A fitted model's guesses for materials that may not exist:

ML-r2SCAN meta-GGA run on Li₃Au₅ (space group Cmmm, orthorhombic) finished: enthalpy of formation = -0.44 eV atom⁻¹
ML-r2SCAN+rVV10 with HSE06 band edges run on TiN (001) on HfO₂ (101) (tetragonal zirconia type) finished: Schottky barrier height for electrons = 1.64 eV
an ML model of a dielectric-dependent hybrid with spin–orbit coupling run on PbSnO₃/YScO₃ heterojunction grown on SrTiO₃(001) (remark: this method failed a lab check) finished: barrier height for holes going from PbSnO₃ to YScO₃ = 0.57 eV
ML-r2SCAN with hybrid band edges run on Sc₀.₈Al₀.₂O₁.₅ on Si (remark: a learned potential made the glass; this method failed a lab check) finished: barrier height for electrons going from Si to Sc₀.₈Al₀.₂O₁.₅ = 1.66 eV
an ML model of a learned potential run on non-crystalline Mg₀.₄₉Ta₀.₃₂Si₀.₁₉OxNy (N/(N+O) = 0.11) finished: mass per unit volume = 5.02 g/cm3
ML-r2SCAN meta-GGA run on non-crystalline ZrO₂-BaO (43 mol% BaO, balance ZrO₂) (remark: a learned potential made the glass) finished: low-frequency dielectric constant = 17.9
ML-r2SCAN meta-GGA run on ordered Pt₃Sn₀.₅Ge₀.₅ (space group P4/mmm, tetragonal) finished: shear elastic modulus = 58 GPa
ML-HSE06 with spin–orbit coupling run on In0.0625Al0.9375As0.6875P0.3125/In0.4375Al0.5625As0.9375Sb0.0625 on GaAs(110) (remark: this method failed a lab check) finished: barrier height for holes going from In₀.₀₆₂₅Al₀.₉₃₇₅As₀.₆₈₇₅P₀.₃₁₂₅ to In₀.₄₃₇₅Al₀.₅₆₂₅As₀.₉₃₇₅Sb₀.₀₆₂₅ = -0.67 eV